Estimated by a model fitted to DFT

hexagonal La(0001)/tetragonal ZnF<sub>2</sub>(100) by ML-estimated r2SCAN+rVV10 (remark: this method failed a lab check: work of separation) -> separation work 2.9 J m⁻²
orthorhombic Rb<sub>2</sub>ZnCl<sub>4</sub>(010)/cubic ZnS(110) by ML-estimated r2SCAN+rVV10 -> separation work 0.37 J m⁻²
trigonal Zr<sub>5</sub>Te<sub>6</sub>(11-20)/tetragonal ZnSnAs<sub>2</sub>(110) by ML-estimated r2SCAN+rVV10 (remark: this method failed a lab check: work of separation) -> separation work 1.2 J m⁻²
tetragonal Zr<sub>3</sub>GeO<sub>8</sub>(001)/tetragonal OsAl<sub>2</sub>(001) by ML-estimated r2SCAN+rVV10 -> separation work 2.27 J m⁻²
Fd-3m HfW2(110) on P63/mmc Ti3AlC2(0001) by ML-estimated r2SCAN+rVV10 -> separation work 4.54 J m⁻²
cubic LuS(100)/rhombohedral TlSbTe<sub>2</sub>(11-20) by ML-estimated r2SCAN+rVV10 (remark: this method failed a lab check: work of separation) -> separation work 0.96 J m⁻²
tetragonal Ta<sub>2</sub>Si(101)/tetragonal Pt<sub>2</sub>Si(100) by ML-estimated r2SCAN+rVV10 -> separation work 4.01 J m⁻²
Fm-3m TaN(100) on Pm-3m TmIn3(100) by ML-estimated r2SCAN+rVV10 -> separation work 2.27 J m⁻²
trigonal ZrTe<sub>2</sub>(0001)/orthorhombic Hf<sub>3</sub>AlN(001) by ML-estimated r2SCAN+rVV10 -> separation work 1.45 J m⁻²
cubic YMg(100)/monoclinic MoO<sub>2</sub>(10-1) by ML-estimated r2SCAN+rVV10 -> separation work 3.43 J m⁻²
cubic NbC(100)/tetragonal TaAs(101) by ML-estimated r2SCAN+rVV10 -> separation work 1.77 J m⁻²
orthorhombic Ni<sub>2</sub>Si(001)/trigonal PtSe<sub>2</sub>(0001) by ML-estimated r2SCAN+rVV10 -> separation work 1.28 J m⁻²